| formula | symmetry | functional | volume [Å³/atom] |
|---|---|---|---|
| RuTlNaF6 | P312 | ML-r²SCAN | 17.8 |
| Ca2Sb4Sn3 | Cmce | ML-r²SCAN | 29.8 |
| HfSc4TiN4 | Amm2 | ML-r²SCAN | 13.4 |
| GaH2Cl2 | Cccm | ML-r²SCAN+U+rVV10 | 21.6 |
| GeSb2S6 | R-3m | ML-r²SCAN+rVV10 | 22.4 |
| PbCu2Ga2InCa6 | Pm | ML-r²SCAN+rVV10 | 26.2 |
| VMgBiO5 | P21/c | ML-r²SCAN+U | 13.5 |
| Pt7Rh4Ni | P-3m1 | ML-r²SCAN | 14.5 |
| Na3PaGe2Te6 | C2/m | ML-r²SCAN+rVV10 | 30.0 |
| Zn5Mg5Te4S4O2 | P1 | ML-HSE06 | 22.9 |
| AlFe5In2 | I4/mmm | ML-r²SCAN | 14.5 |
| Ni4Ca33GeO38 | R3 | ML-r²SCAN+U | 13.2 |
| Sc2V9Tc | C2/m | ML-r²SCAN | 15.3 |
| Au8MnMg3 | R3m | ML-r²SCAN | 18.2 |
| GaIn3Mg4Ba2 | P-4m2 | ML-r²SCAN | 29.0 |
| PdGeTe2 | Immm | ML-r²SCAN+rVV10 | 24.3 |
| K8Cs8S7O | P4/nmm | ML-HSE06+D3 | 33.2 |
| Ag2CuF4 | I41/amd | ML-r²SCAN | 13.8 |
| Rh5Ir6Nb3Ti4Sc2 | P4/mmm | ML-r²SCAN | 15.4 |
| AlInZnO4 | Cmcm | ML-r²SCAN+rVV10 | 11.6 |
| MgPt5 | Cmmm | ML-r²SCAN | 15.2 |
| Pt2NiSc2Si2 | Pbam | ML-r²SCAN | 15.2 |
| FeV7Zn8O32 | P1 | ML-r²SCAN+U+rVV10 | 12.6 |
| Zn2CeGe2 | I4/mmm | ML-r²SCAN | 19.4 |
| InLi3Cl6 | R3 | ML-r²SCAN | 20.7 |
| PdMn4Ta3Sc | Fmmm | ML-r²SCAN | 15.9 |
| TlPtIn2 | Fm-3m | ML-r²SCAN+rVV10 | 22.2 |
| Mg4Te3O | Pmn21 | ML-r²SCAN+rVV10 | 26.4 |
| CsTi5SeS9 | Pm-3n | ML-r²SCAN | 23.2 |
| Pt2ZrScLa | I-4m2 | ML-r²SCAN | 23.2 |
| Al4Rh4Ba3 | I-43m | ML-r²SCAN | 22.9 |
| Rb2SeI2Cl4 | I4/m | ML-r²SCAN+rVV10 | 31.6 |